Estimates, from a fitted model

Columns: ML-estimated effective mass [m₀]; ML-estimated melting point T_m [K]; ML-estimated thermal conductivity [W/(cm K)]
ZnSe0.19S0.81: 0.200, 1824, 0.072
lithium aluminum disulfide: 0.491, 1498, 0.104